Compound & Space group & Case & Method & Remark & IP [eV] \\
\hline
H3 Na1 O6 Sn2(010) surface & Cm & from the bulk band edges & ML-DFT-r2SCAN & - & 7.09 \\
ordered Sn₀.₅Ge₂.₅B₃F₁₆(111) surface & P2/m & from the bulk band edges & ML-DFT-HSE06 & - & 8.87 \\
La2 Mo1 O12 Sr2 Te3(100) surface & C2/m & from the bulk band edges & ML-r2SCAN+U & - & 4.20 \\
RaCaTi2O6 & Pmc21 & (110) surface, from the bulk band edges & ML-r2SCAN+U & - & 5.78 \\
Fe3 O6 Rh1(213̄4) surface & R3̄ & from the bulk band edges & ML-DFT-HSE06 & - & 6.24 \\
SiSe & Cmc21 & (021) surface, from the bulk band edges & ML-DFT-HSE06 & - & 5.30 \\
Ba3 F1 In1 O4(010) surface & Pnma & from the bulk band edges & ML-DFT-HSE06 & - & 4.06 \\
TiSnWO7 & P-1 & (001) surface, from the bulk band edges & ML-DFT-HSE06 & - & 9.13 \\
Tl₂(C₂O₄)(BO₃)₂·4H₂O(010) surface & P1̄ & from the bulk band edges & ML-DFT-HSE06 & - & 8.07 \\
CaMg2Se3 & Immm & (011) surface, from the bulk band edges & ML-DFT-HSE06 & - & 5.37 \\
La3 O6 Y1(111) surface & Ia3̄ & from the bulk band edges & ML-DFT-HSE06 & - & 5.91 \\
Ba1 Ni1 O2(010) surface & Cmcm & from the bulk band edges & ML-DFT-HSE06 & - & 2.85 \\
P4 Ru1(111) surface & C2/c & from the bulk band edges & ML-DFT-r2SCAN & - & 5.25 \\
Cd1 Se4 Y2(121) surface & Pnma & from the bulk band edges & ML-DFT-r2SCAN & - & 6.17 \\
Cs3KAu2Sb2 & P21/c & (102) surface, from the bulk band edges & ML-DFT-HSE06 & - & 2.70 \\
Cu1 Lu2 Na1 Se4(0001) surface & R3m & from the bulk band edges & ML-DFT-HSE06 & - & 3.36 \\
Sr2SiO4 & Pnma & (110) surface, from the bulk band edges & ML-DFT-r2SCAN & - & 5.89 \\
Ca1 F6 Ni2(112̄0) surface & P3̄1m & from the bulk band edges & ML-DFT-HSE06 & - & 8.89 \\
Rb2 Se2 Te1 V1(001) surface & C2/m & from the bulk band edges & ML-DFT-HSE06 & - & 4.50 \\
HoTaO4 & C2/c & (110) surface, from the bulk band edges & ML-DFT-HSE06 & 4f levels left out & 6.44 \\
K2PdO2 & Immm & (013) surface, from the bulk band edges & ML-DFT-r2SCAN & - & 3.21 \\
Ca3Al2As4 & Pnma & (011) surface, from the bulk band edges & ML-DFT-HSE06 & - & 3.84 \\
Mg1 Mn2 P2(0001) surface & P3̄m1 & from the bulk band edges & ML-DFT-HSE06 & - & 4.16 \\
double perovskite Sr₂CaTeO₆(101̄) surface & - & from the bulk band edges & ML-DFT-HSE06 & - & 7.24 \\
Ba1 F12 P2(001) surface & P4̄m2 & from the bulk band edges & ML-DFT-HSE06 & - & 10.89 \\
Ba1 Hg2 Nb2 Se8(011̄5) surface & R3̄m & from the bulk band edges & ML-DFT-HSE06 & - & 5.97 \\
Bi1 O3 Sc1(001) surface & Pmm2 & from the bulk band edges & ML-DFT-HSE06 & - & 5.59 \\
Cs2 Mg1 O2(110) surface & I4/mmm & from the bulk band edges & ML-r2SCAN+rVV10 & - & 3.01 \\
Cl3 Na3 Nb4 O19(112) surface & Pnma & from the bulk band edges & ML-DFT-HSE06 & - & 8.23 \\
Cd1 Ni4 O5(105) surface & Immm & from the bulk band edges & ML-DFT-HSE06 & - & 5.30 \\
ordered Sr₀.₅Ca₀.₅NpVO₆(121) surface & P2₁/c & from the bulk band edges & ML-DFT-HSE06 & - & 7.44 \\
Bi2CdO6 & P42/mnm & (100) surface, from the bulk band edges & ML-DFT-r2SCAN & - & 7.74 \\